## Zr3Co2Sn4 (C2/m)
ML-r²SCAN results
estimated E_gap: 0.0 eV